Output of a DFT surrogate for real and hypothetical materials (not calculations):

| compound | symmetry | case | theory | result |
|---|---|---|---|---|
| RbLi2AsO4 | I-42m | - | ML-r²SCAN | in-plane (ab) hole effective mass 4.2 m_0 |
| Ca3SbN | P63/mmc | at 300 K | ML-r2SCAN+rVV10 | percentage of lattice thermal conductivity from wave-like tunnelling 3.6 |